Calculated results with some random noise added

We ran approximate HSE06 on the Si-vacancy pair (Si_Hf–V_Hf) in m-HfO2 (remark: Si_Hf–v_Hf(-4) may not be converged; Si_Hf–v_Hf can rearrange into a lower defect) and found that its E(−4/−3) - E_VBM is 1.84 eV.
When the B-C pair (B_Si–C_Si) in 3C-SiC in F-43m, no. 216 is calculated with approximate HSE06, the binding energy (B_Si[0] + C_Si[0] ⇌ (B_Si-C_Si)[0], energy cost of separating the pair) is 0.57 eV.
When the C-C pair (C_Al–C_Al) in alpha-Al2O3 in R-3c, no. 167 is calculated with approximate HSE06, the binding energy (C_Al[+1] + C_Al[+2] ⇌ (C_Al-C_Al)[+3], energy cost of separating the pair) is 0.59 eV.
When As on N's site next to P on N's site in wurtzite GaN in P63mc is calculated with approximate HSE06, the binding energy (As_N[0] + P_N[0] ⇌ (As_N-P_N)[0], energy cost of separating the pair) is -0.03 eV.